Estimated by a model fitted to DFT

When Pm-3n V3Sb(111) on P63/mmc Mo2GaC(0001) is calculated with ML-predicted r2SCAN+rVV10, the work of separation is 4.79 J/m².

When cubic rubidium bromide (100)/cubic lutetium titanate (100) is calculated with ML-predicted r2SCAN+rVV10, the work of separation is 0.68 J/m².

We ran ML-predicted r2SCAN+rVV10 on rhombohedral bismuth(01-12)/monoclinic lutetium niobate (010) (remark: this method failed a lab check: work of separation) and found that its work of separation is 0.28 J/m².

We ran ML-predicted r2SCAN+rVV10 on fcc rhodium(111)/α-Ti2Se(010) and found that its work of separation is 4.34 J/m².

When cubic hafnium oxide (110)/cubic cesium hexachlorostannate (110) is calculated with ML-predicted r2SCAN+rVV10, the work of separation is 0.39 J/m².

We ran ML-predicted r2SCAN+rVV10 on hexagonal Zr5Al3C(0001)/hexagonal LaCu2(0001) and found that its work of separation is 3.11 J/m².

When hexagonal nickel arsenide (10-11)/fcc platinum(100) is calculated with ML-predicted r2SCAN+rVV10, the work of separation is 3.45 J/m².

We ran ML-predicted r2SCAN+rVV10 on cubic TmAu(100)/cubic rubidium hexachlorotellurate (100) (remark: this method failed a lab check: work of separation) and found that its work of separation is 0.86 J/m².

We ran ML-predicted r2SCAN+rVV10 on β-Mo2N(101)/tantalum nitride (11-20) [P-6m2] and found that its work of separation is 4.53 J/m².

We ran ML-predicted r2SCAN+rVV10 on rhombohedral sodium bismuthate (0001)/β-K2SO4(100) and found that its work of separation is 0.57 J/m².

When tetragonal calcium molybdate (001)/rhombohedral lanthanum aluminate (11-20) is calculated with ML-predicted r2SCAN+rVV10, the work of separation is 1.01 J/m².

We ran ML-predicted r2SCAN+rVV10 on orthorhombic ruthenium diboride (001)/tetragonal copper zinc germanium selenide (101) (remark: this method failed a lab check: work of separation) and found that its work of separation is 2.05 J/m².

We ran ML-predicted r2SCAN+rVV10 on hexagonal Ru7B3(10-10)/γ′-Cu3Al(100) and found that its work of separation is 3.9 J/m².

We ran ML-predicted r2SCAN+rVV10 on C49 zirconium disilicide (021)/cubic Co2MnSi(110) and found that its work of separation is 3.25 J/m².

When cubic niobium carbide (100)/tetragonal yttrium tetraboride (001) is calculated with ML-predicted r2SCAN+rVV10, the work of separation is 2.3 J/m².

When zircon-type hafnium silicate (110)/tetragonal lithium cyanamide (101) is calculated with ML-predicted r2SCAN+rVV10, the work of separation is 0.5 J/m².

We ran ML-predicted r2SCAN+rVV10 on I4/mmm Dy2O2Te(101) on I4/mmm Bi2O2Te(101) and found that its work of separation is 1.39 J/m².

When NiAl(110) on CaWO4(112) (scheelite structure) is calculated with ML-predicted r2SCAN+rVV10 (remark: this method failed a lab check: a work of adhesion's change between two substrates), the work of separation is 0.65 J/m².

When cubic TbHg(110)/orthorhombic Ir2Si(010) is calculated with ML-predicted r2SCAN+rVV10, the work of separation is 3.5 J/m².

We ran ML-predicted r2SCAN+rVV10 on bcc niobium(110)/cubic beryllium sulfide (111)B (remark: this method failed a lab check: work of separation) and found that its work of separation is 1.65 J/m².

We ran ML-predicted r2SCAN+rVV10 on bcc tungsten(100)/cubic calcium telluride (100) (remark: this method failed a lab check: work of separation) and found that its work of separation is 1.78 J/m².

We ran ML-predicted r2SCAN+rVV10 on bcc vanadium(100)/trirutile magnesium antimonate (100) (remark: this method failed a lab check: work of separation) and found that its work of separation is 4.24 J/m².

We ran ML-predicted r2SCAN+rVV10 on cubic thorium mononitride (100)/antifluorite sodium telluride (110) (remark: this method failed a lab check: work of separation) and found that its work of separation is 0.6 J/m².

We ran ML-predicted r2SCAN+rVV10 on hexagonal titanium(0001)/FeB-type zirconium monogermanide (110) and found that its work of separation is 3.28 J/m².

We ran ML-predicted r2SCAN+rVV10 on tetragonal tin(100)/rock-salt potassium fluoride (100) (remark: this method failed a lab check: work of separation) and found that its work of separation is 0.21 J/m².

When D03 triiron silicide (111)/monoclinic tantalum diarsenide (10-1) is calculated with ML-predicted r2SCAN+rVV10, the work of separation is 2.7 J/m².

We ran ML-predicted r2SCAN+rVV10 on CsCl-type SmRh(111)/β-PbF2(111) (remark: this method failed a lab check: work of separation) and found that its work of separation is 1.89 J/m².

When fcc gold(110)/cubic gallium arsenide (110) is calculated with ML-predicted r2SCAN+rVV10 (remark: this method failed a lab check: work of separation), the work of separation is 1.35 J/m².

We ran ML-predicted r2SCAN+rVV10 on cubic magnesium aluminate (100)/cubic lithium chloride (100) and found that its work of separation is 0.98 J/m².

When cubic ZrMo2(110)/monoclinic Bi2In4S9(001) is calculated with ML-predicted r2SCAN+rVV10 (remark: this method failed a lab check: work of separation), the work of separation is 3.43 J/m².

When hexagonal Pt2Si3(10-10)/body-centered tetragonal indium(110) is calculated with ML-predicted r2SCAN+rVV10, the work of separation is 1.41 J/m².

We ran ML-predicted r2SCAN+rVV10 on orthorhombic palladium monosilicide (101)/half-Heusler TmNiSb(110) (remark: this method failed a lab check: work of separation) and found that its work of separation is 2.25 J/m².